# Machine-learning estimates for known or invented materials (not simulated directly)

Q: What does ML-r²SCAN give for PtTi on amorphous HfO2 (remark: a learned potential made the glass; this method failed a lab check)?
A: The EWF is 3.77 eV.